Estimates, from a fitted model

Columns: ML-estimated thermal conductivity [W/(cm K)]; ML-estimated shear modulus μ [GPa]
NVNi2 0.138 93
Na3Sr3Cd6P7 0.0191 30.2
LiY0.96Er0.04F4 0.052 35.3
Na6Mg3Sb4 0.0217 14.7
ErCuGe2 0.181 45.8
dipotassium diselenide (KSe) 0.0110 8.7
LiNiSb 0.335 35.8
KCaF3 0.0444 28.1
KTeTl 0.0062 8.4
KBiTe2 0.0078 15.8
RbAlTe2 0.0112 9.2
Cr15Se19 0.0177 31.8
Sr2MnSi2Se6O (P-42_1m) 0.0094 18.4
KLaSi2O6 0.0193 34.4
BiCdLi 0.0251 20.3
Er5Ge2Cl3O10 0.0270 47.9
FeRh2O4 0.076 51
CsSb(MoO4)2 0.0127 13.7
manganese monochloride (MnCl) 0.0265 14.9
BeSiP2 0.65 72
MgGeN2Yb0.006Er0.014O0.03 0.187 87
SrInSnAsP2 0.0156 27.5
Ca0.5Ba0.5F2 (Fm-3m) 0.0356 31.2
LiCrSe2 (P-3m1) 0.0181 33.4